Approximate values from a learned model for real and hypothetical materials (not simulated directly)

Fm-3m AgCl(110) on Fm-3m Cu(110), fit 4
functional: ML-r2SCAN+rVV10
remark: this method failed a lab check
ideal work of separation (W_sep): 1.62 J m-2